Values estimated by a neural network for materials that may not exist

[ML-DFT (r2SCAN)] KMnP₂O₈ (C2/m): root mean square (RMS) electron velocity on the Fermi surface = 1.4 ×10⁵ m/s
[ML-DFT (r2SCAN)] Rh₃NiMg₄Ce₈O₂₄ (P1): root mean square (RMS) electron velocity on the Fermi surface = 0.48 ×10⁵ m/s
[ML-DFT (r2SCAN)] Pt₆RhMg₅ (Immm): root mean square (RMS) electron velocity on the Fermi surface = 4.6 ×10⁵ m/s
[ML-DFT (r2SCAN)] Pd₂YSi₂ (I4/mmm): root mean square (RMS) electron velocity on the Fermi surface = 6.7 ×10⁵ m/s